Hf2CSe2 homobilayer | ML-r²SCAN+rVV10 (remark: this method failed a lab check) | interlayer separation energy: 0.340 J/m^2
bilayer NbFeTe4 | ML-r²SCAN+rVV10 (remark: this method failed a lab check) | interlayer separation energy: 0.365 J/m^2
bilayer HfOTe | ML-r²SCAN+rVV10 (remark: this method failed a lab check) | interlayer separation energy: 0.321 J/m^2
Sr2FeO3Br homobilayer | ML-r²SCAN+rVV10 (remark: this method failed a lab check) | interlayer separation energy: 0.324 J/m^2
Ac2PBr2 homobilayer | ML-r²SCAN+rVV10 (remark: this method failed a lab check) | interlayer separation energy: 0.212 J/m^2
FeCoSe4 homobilayer | ML-r²SCAN+rVV10 (remark: this method failed a lab check) | interlayer separation energy: 0.567 J/m^2
bilayer LiOH | ML-r²SCAN+rVV10 (remark: this method failed a lab check) | interlayer separation energy: 0.307 J/m^2
PbAs2Se4 homobilayer | ML-r²SCAN+rVV10 (remark: this method failed a lab check) | interlayer separation energy: 0.323 J/m^2